{"formula": "BiBa2ScO6", "sg": "#229", "xc": "ML-r²SCAN", "polaron binding energy for holes [meV]": 238}